| crystal | symmetry | case | theory | result |
|---|---|---|---|---|
| SnGeBr8 | F-43m | - | ML-r²SCAN+rVV10 | cohesive energy 2.6 eV/atom |
| GaAl3La2O10 | P-1 | - | ML-r²SCAN+rVV10 | cohesive energy 6.3 eV/atom |
| Li2SiSe3 | Cmc21 | neutral Li monovacancy | ML-r²SCAN+rVV10 | change of the net moment by a vacancy 0.63 μB |
| Pt4Ca4Ge | P-421m | - | ML-r²SCAN | sunlight absorbed by an opaque piece 45 % |
| Pd2IrBa6 | Pnnm | - | ML-r²SCAN | spin polarisation at Fermi level -5 % |
| Cd2MgS3 | Cc | - | ML-r²SCAN+rVV10 and r²SCAN | largest thickness coupling k2 2.0 % |
| Ba3Ag8Sn4Pd18 | P-4 | - | ML-r²SCAN | elastic constant (C13) 82 GPa |
| ZrRhSe2 | P2/m | - | ML-r²SCAN | interband ε2 (1 eV) 14 |
| CaCdFeP2S10 | Pna21 | - | ML-r²SCAN+U | vibrational free energy (600 K) -119 meV/atom |
| RaCuScS3 | Cmcm | - | ML-r²SCAN shifted to the HSE06 gap | birefringence at long wavelengths 0.13 |
| RuMg6Ac6Se3O26 | P1 | - | ML-DD-r²SCANH with spin-orbit coupling | excess of the least direct gap over the band gap by DD-r2SCANH 0.03 eV |
| Au4Ag5Pd | P4/mmm | - | ML-r²SCAN | absorption of a small sphere in water (700 to 1350 nm) 1.8 μm²/μm³ |
| SnBaP2 | I-42d | neutral P monovacancy, P-rich | ML-r²SCAN | unrelaxed formation energy 1.7 eV |
| Y6P2Ge | Immm | - | ML-r²SCAN | cohesive energy 4.9 eV/atom |
| Ga2Al4PtBa | R-3m | - | ML-r²SCAN | wavelength (dip in reflectance) 535 nm |
| ScSr2 | C2/m | - | ML-r²SCAN+rVV10 | interband ε2 (1.25 eV) 20 |